Predictions of a model fitted to DFT for known or invented materials (not simulated directly):

Formula & Symmetry & Method & Estimated E$_g$ (with SOC) [eV] \\
\hline
Fe$_2$BiPtN & P4/mmm & ML-r2SCAN & 0.00 \\
Pt$_5$Zn & C2/m & ML-r2SCAN & 0.00 \\
NiPt$_3$O$_6$ & Cmmm & ML-r2SCAN & 0.22 \\
La$_8$CoPd$_2$ & C2/m & ML-r2SCAN & 0.00 \\